TiCa₃O₅ (P1, triclinic) / ML-r²SCAN shifted to the HSE06 gap / refractive index at 589 nm (along c): 1.96
Cs2RbLuAs2 (Ibam) / ML-r²SCAN+rVV10 shifted to the HSE06 gap / refractive index at 589 nm (along c): 2.94
Sn₂S₅ (Cmcm, orthorhombic) / ML-r²SCAN+U+rVV10 shifted to the HSE06 gap / refractive index at 589 nm (along c): 3.06
AlRb3Au4 (R-3m) / ML-r²SCAN shifted to the HSE06 gap with spin–orbit coupling / refractive index at 589 nm (along c): 3.42